Estimates for ideal, clean interfaces

Within ML-estimated r²SCAN+rVV10, a tetragonal Mo2N(101)/hexagonal NbSe2(0001) stack is found to have a work of separation of 2.43 J/m². I-42d CdSnAs2(100) on Fd-3m MgRh2O4(100) was studied in ML-estimated r²SCAN+rVV10, where its work of separation equals 2.44 J/m². a tetragonal NbP(103)/hexagonal ZnS(0001)A stack was studied in ML-estimated r²SCAN+rVV10 (remark: this method failed a lab check: work of separation), where its work of separation equals 0.98 J/m². Within ML-estimated r²SCAN+rVV10, a tetragonal NbP(001)/cubic Cu(100) stack is found to have a work of separation of 3.63 J/m².